Estimates for ideal, clean interfaces

estimated r²SCAN+rVV10 gives cubic BeSe(110) covered by orthorhombic Ge2ON2(010) a work of interfacial separation of 1.87 J m-2.
estimated r²SCAN+rVV10 gives Fm-3m PrH2(111) on Fm-3m Ag(100) a work of interfacial separation of 1.42 J m-2.
estimated r²SCAN+rVV10 predicts that P-3m1 SiTe2(01-11) on Cmcm ScSi(010) has a work of interfacial separation of 1.78 J m-2.
estimated r²SCAN+rVV10 predicts that cubic NbIr3(110) covered by tetragonal In(001) has a work of interfacial separation of 3.74 J m-2.
estimated r²SCAN+rVV10 predicts that orthorhombic LaCrO3(001) covered by cubic Co2MnSi(110) (remark: this method failed a lab check: work of separation) has a work of interfacial separation of 1.54 J m-2.
estimated r²SCAN+rVV10 gives the interface between Rh(001) and Nb-terminated NbB2(0001) (aluminium diboride type) (remark: this method has passed no lab check, and failed one on pairs that react) a work of separation (WoS) of 6.66 J m-2.
estimated r²SCAN+rVV10 predicts that hexagonal AgCoO2(0001) covered by monoclinic MgWO4(110) has a work of interfacial separation of 0.86 J m-2.
estimated r²SCAN+rVV10 gives cubic HfN(100) covered by hexagonal Ti(0001) a work of interfacial separation of 3.71 J m-2.
estimated r²SCAN+rVV10 gives Pnnm Zr2Se(110) on Cmcm Al2TiO5(010) (remark: this method failed a lab check: work of separation) a work of interfacial separation of 2.07 J m-2.
estimated r²SCAN+rVV10 gives orthorhombic MgTi2O5(110) covered by cubic AlP(110) a work of interfacial separation of 1.27 J m-2.
estimated r²SCAN+rVV10 predicts that tetragonal ZnSb2O6(101) covered by rhombohedral FeBO3(10-11) has a work of interfacial separation of 1.34 J m-2.
estimated r²SCAN+rVV10 predicts that P-3m1 Mg3Nb6O11(0001) on Fm-3m Cs2SnCl6(111) has a work of interfacial separation of 0.83 J m-2.
estimated r²SCAN+rVV10 predicts that Fm-3m Cu(111) on P63cm YInO3(10-10) (remark: this method failed a lab check: work of separation) has a work of interfacial separation of 1.27 J m-2.
estimated r²SCAN+rVV10 gives orthorhombic PbBr2(001) covered by trigonal TiSe2(0001) (remark: this method failed a lab check: work of separation) a work of interfacial separation of 0.25 J m-2.
estimated r²SCAN+rVV10 predicts that tetragonal Y2BiO2(103) covered by tetragonal MoSi2(001) has a work of interfacial separation of 1.63 J m-2.
estimated r²SCAN+rVV10 gives cubic HoTl(111) covered by monoclinic Pd7Se2(100) a work of interfacial separation of 3.6 J m-2.